Ba$_{4}$Sm$_{6}$Sc$_{2}$As$_{2}$O$_{21}$ (space group P6$_{3}$/m, #176) was studied in ML-r2SCANh, where its electronic part of the relative permittivity (ε$_{el}$) equals 3.9.
the rubidium gadolinium telluride RbGdTe$_{4}$ (space group P4/nbm, #125) was studied in ML-HSE06, where its electronic part of the relative permittivity (ε$_{el}$) equals 8.
the magnesium aluminum hafnium nitride MgAl$_{2}$HfN$_{4}$ (space group I$\bar{4}$2m, #121) was studied in ML-HSE06, on the structure from r2SCAN, where its ε$_{∞}$ (HSE06) equals 4.7.
Within ML-r2SCAN+U and HSE06, LiVO2 (space group I41/amd) is found to have an electronic part of the relative permittivity (ε$_{el}$) of 4.6.
FrCsKZrOF$_{5}$ (space group P$\bar{1}$, #2) was studied in ML-r²SCAN, where its electronic part of the relative permittivity (ε$_{el}$) equals 2.3.
Within ML-r²SCAN, Pb$_{6}$Y$_{2}$FeSn$_{2}$Te$_{13}$ (space group P$\bar{1}$, #2) is found to have a r2SCAN electronic dielectric constant of 17.
Within ML-r2SCANh, the calcium tin oxide Ca$_{7}$Sn$_{4}$O$_{19}$ (space group C2/m, #12) is found to have an electronic part of the relative permittivity (ε$_{el}$) of 3.3.
Within ML-HSE06, YTiO$_{3}$(NO$_{3}$) (space group Cmce, #64) is found to have an electronic part of the relative permittivity (ε$_{el}$) of 3.4.
the rubidium potassium bromide RbKBr$_{2}$ (space group C2/c, #15) was studied in ML-r2SCAN and r2SCAN+rVV10, where its electronic part of the relative permittivity (ε$_{el}$) equals 2.5.
Within ML-HSE06, CuSO$_{3}$ (space group C2/m, #12) is found to have an electronic part of the relative permittivity (ε$_{el}$) of 3.4.
Within ML-r²SCAN, Rb$_{4}$Te$_{3}$S$_{3}$ (space group P2$_{1}$, #4) is found to have a r2SCAN electronic dielectric constant of 5.6.
Within ML-HSE06, FeBiO$_{4}$Cl (space group P4/nmm, #129) is found to have an electronic part of the relative permittivity (ε$_{el}$) of 5.2.
the barium magnesium hafnium sulfide Ba$_{2}$MgHfS$_{5}$ (space group Cmc2$_{1}$, #36) was studied in ML-HSE06, where its electronic part of the relative permittivity (ε$_{el}$) equals 5.2.
Y$_{2}$ZrAl$_{2}$Ge$_{2}$Te$_{8}$ (space group Cmc2$_{1}$, #36) was studied in ML-r2SCAN and r2SCAN+rVV10, where its electronic part of the relative permittivity (ε$_{el}$) equals 12.
Zn$_{3}$Sn$_{2}$P$_{4}$Te (space group I$\bar{4}$m2, #119) was studied in ML-r²SCAN, where its r2SCAN electronic dielectric constant equals 10.
Within ML-r2SCAN+U and HSE06, Ba2MnSi2O7 (space group P42/mnm) is found to have an electronic part of the relative permittivity (ε$_{el}$) of 2.9.
lithium iron(III) pyrophosphate (space group C2, #5) was studied in ML-PBEsol+U, where its electronic part of the relative permittivity (ε$_{el}$) equals 3.7.
the strontium calcium oxide SrCa$_{2}$O$_{3}$ (space group Immm, #71) was studied in ML-HSE06, where its electronic part of the relative permittivity (ε$_{el}$) equals 3.3.
Within ML-r²SCAN, the copper scandium oxide CuSc$_{3}$O$_{6}$ (space group R$\bar{3}$, #148) is found to have an electronic part of the relative permittivity (ε$_{el}$) of 6.2.
Within ML-HSE06, palladium dinitrate (space group P2$_{1}$/c, #14) is found to have an electronic part of the relative permittivity (ε$_{el}$) of 3.2.
BaB5O7N (space group R3) was studied in ML-r²SCAN, where its electronic part of the relative permittivity (ε$_{el}$) equals 2.9.
MoS$_{3}$O (space group P1, #1) was studied in ML-HSE06, where its electronic part of the relative permittivity (ε$_{el}$) equals 6.1.
magnesium tantalate (space group Pbcn, #60) was studied in ML-r²SCAN, where its electronic part of the relative permittivity (ε$_{el}$) equals 4.3.
Within ML-r2SCAN+U and HSE06, the strontium zinc ruthenium oxide Sr$_{2}$ZnRuO$_{5}$ (space group Cmc2$_{1}$, #36) is found to have an electronic part of the relative permittivity (ε$_{el}$) of 4.5.